Machine-learning estimates, not calculations

crystal; symmetry; system; functional; result
rock-salt MgO; -; vanadium interstitial defect paired with hafnium on the magnesium site; estimated HSE06; Eb (p-type limit, EF = Ev, positive if bound) -2.27 eV
monoclinic ZrO2; P21/c, No. 14; tungsten-antimony pair (WZr–SbZr); surrogate HSE06; Eb (Sb_Zr′ + W_Zr^× → (Sb_Zr–W_Zr)′, positive if bound) 0.11 eV
zinc-blende ZnS; F-43m, No. 216; carbon-beryllium pair (C_i–Be_i); surrogate HSE06; Eb (Be_i^•• + C_i^× → (Be_i–C_i)^••, positive if bound) 0.93 eV
wurtzite GaN; -; lithium-vacancy pair (Li_i–Vac_Ga); estimated HSE06; Eb (Vac_Ga′′ + Li_i^• → (Vac_Ga–Li_i)′, positive if bound) 2.62 eV
bixbyite In2O3; -; potassium-arsenic pair (KIn–AsIn); surrogate HSE06; Eb (As_In^•• + K_In^× → (As_In–K_In)^••, positive if bound) 1.09 eV
zinc-blende GaP; -; tin-oxygen pair (SnGa–OP); ML-HSE06; Eb (O_P^• + Sn_Ga^• → (O_P–Sn_Ga)^••, positive if bound) -0.38 eV
monoclinic InGaZnO4; P2/m, No. 10; gallium-calcium pair (GaO–CaGa), ordered alloy; ML-estimated HSE06; Eb (Ca_Ga′ + Ga_O^• → (Ca_Ga–Ga_O)^×, positive if bound) 0.82 eV
c-Si; -; zinc-aluminum pair (ZnSi–AlSi); ML-HSE06; Eb (Al_Si′ + Zn_Si^× → (Al_Si–Zn_Si)′, positive if bound) 0.89 eV
CuAu-type In0.5Ga0.5As; -; zinc-magnesium pair (ZnIn–MgGa), ordered alloy; ML-predicted HSE06; Eb (n-type limit, EF = Ec, positive if bound) -0.28 eV
diamond-cubic Ge; Fd-3m, No. 227; fluorine-boron pair (FGe–BGe); estimated HSE06; Eb (p-type limit, EF = Ev, positive if bound) 0.87 eV
4H-SiC; -; hydrogen-zinc pair (H_i–Zn_C); surrogate HSE06; Eb (EF = Ev + Eg/2, positive if bound) 2.29 eV
monoclinic HfO2; P21/c; P on O's site next to interstitial Cu; ML-estimated HSE06; Eb (P_O^•• + Cu_i^•• → (P_O–Cu_i)^••••, positive if bound) 0.11 eV
monoclinic ordered Hf0.5Zr0.5O2; Pc, No. 7; sodium-beryllium pair (Na_i–Be_i), ordered alloy; ML-HSE06; Eb (Be_i′′ + Na_i^× → (Be_i–Na_i)′′, positive if bound) 0.73 eV
theta-Al2O3; -; chlorine-arsenic pair (ClO–AsO); ML-estimated HSE06; Eb (As_O^• + Cl_O^• → (As_O–Cl_O)^••, positive if bound) 0.03 eV
h-BN; P63/mmc, No. 194; oxygen-iodine pair (ON–IN); surrogate HSE06; Eb (I_N^•• + O_N^• → (I_N–O_N)^•••, positive if bound) -1.59 eV
zincite (ZnO); -; lithium-hafnium pair (LiZn–HfZn); ML-predicted HSE06; Eb (neutral defects, positive if bound) 3.51 eV